(110)-oriented LuYPt₆ surface (space group Fm3̄m); ML-PBEsol; surface energy σ: 2.10 J m⁻²
(211)-oriented Mg₈Gd₁₂O₂₄TeSe surface (space group P4̄3m); ML-r²SCAN; surface energy σ: 1.19 J m⁻²
(311̄)-oriented Ti₅C₂ surface (space group C2/c); ML-r2SCAN+rVV10; surface energy σ: 2.68 J m⁻²
(011)-oriented InMnF₅ surface (space group C2/c); ML-r2SCAN+U; surface energy σ: 0.48 J m⁻²
Nb2FePd9 (space group P4/mmm), (112) surface; ML-r2SCAN+rVV10; surface energy σ: 2.09 J m⁻²
(201)-oriented YCuSi₂ surface (space group P2₁/m); ML-r²SCAN; surface energy σ: 1.11 J m⁻²
(112̄3)-oriented Al₃O surface (space group R3̄m); ML-r²SCAN; surface energy σ: 0.75 J m⁻²
(210)-oriented Cs₃VSe₄ surface (space group Pnma); ML-r2SCAN+rVV10; surface energy σ: 0.27 J m⁻²
Hf6MnTi3Al2O2 (space group R-3m), (10-11) surface; ML-PBEsol; surface energy σ: 2.11 J m⁻²
(100)-oriented ordered Sc₃Sn₀.₅Si₀.₅ surface (space group Pm3̄); ML-PBEsol; surface energy σ: 1.29 J m⁻²
Pd2CuAl3 (space group P-3m1), (10-10) surface; ML-LDA; surface energy σ: 1.64 J m⁻²
(0001)-oriented NiTi(BO₃)₂ surface (space group R3̄); ML-r2SCAN+U; surface energy σ: 1.13 J m⁻²
(302)-oriented BaMgO₂ surface (space group Pnma); ML-r²SCAN; surface energy σ: 0.91 J m⁻²
(120)-oriented Fe₄Mn₅Al₁₀ surface (space group P4/m); ML-r²SCAN; surface energy σ: 1.78 J m⁻²
(010)-oriented NiNb₂N₄ surface (space group Pbam); ML-r²SCAN; surface energy σ: 1.14 J m⁻²
Hf3N (space group P6322), (10-10) surface; ML-r²SCAN; surface energy σ: 2.34 J m⁻²
(021)-oriented Ac₈Sc₁₂As₅S₁₅ surface (space group Cmme); ML-rev-vdW-DF2; surface energy σ: 0.88 J m⁻²
(151)-oriented AlCoPt surface (space group Cmcm); ML-r²SCAN; surface energy σ: 1.78 J m⁻²
Bi2NiPd4Te4 (space group P3m1), (21-30) surface; ML-r²SCAN; surface energy σ: 0.50 J m⁻²
Mg3Sn2GeTe6 (space group P-3m1), (01-14) surface; ML-r2SCAN+rVV10; surface energy σ: 0.38 J m⁻²
LiSbS2 (space group Pnma), (001) surface; ML-r2SCAN+rVV10; surface energy σ: 0.34 J m⁻²
(110)-oriented Mn₃Zn₂Bi₉As₆Au₆₀ surface (space group Im3̄m); ML-r²SCAN; surface energy σ: 0.74 J m⁻²
KAsF₆ (potassium hexafluoroarsenate) (space group R3̄), (112̄0) facet; ML-r²SCAN; surface energy σ: 0.15 J m⁻²
Li2HfTiIr2GeSi (space group P-4m2), (112) surface; ML-r²SCAN; surface energy σ: 1.87 J m⁻²
(010)-oriented LiCu₅As₂S₈ surface (space group Pm); ML-r2SCAN+rVV10; surface energy σ: 0.44 J m⁻²
YIr (space group Cmcm), (101) surface; ML-r²SCAN; surface energy σ: 1.36 J m⁻²
(010)-oriented Sr₃Ga₂O₆ surface (space group P2₁/c); ML-r²SCAN; surface energy σ: 0.93 J m⁻²
(010)-oriented CsReO₂Cl₄ surface (space group P2₁/c); ML-PBEsol; surface energy σ: 0.05 J m⁻²
(112)-oriented ZnBe₃Te₄ surface (space group P4̄m2); ML-r²SCAN; surface energy σ: 0.39 J m⁻²
(012)-oriented La₆NiRh₂ surface (space group P2₁/c); ML-r²SCAN; surface energy σ: 0.76 J m⁻²
(321)-oriented Ca₃Cu₄Zn₄ surface (space group I4̄3m); ML-r²SCAN; surface energy σ: 1.06 J m⁻²
(311)-oriented CaMnGa₁₂Fe₄Pd₁₀ surface (space group F4̄3m); ML-r²SCAN; surface energy σ: 1.17 J m⁻²